Rough figures, taken from calculations and perturbed at random

| Compound | Space group | Case | Method | Binding energy of the pair in charge state -1 [eV] |
|---|---|---|---|---|
| α-quartz SiO2 | P3221 | Sn substituting for Si beside Al in place of one Si atom | approximate HSE06 | -0.6 |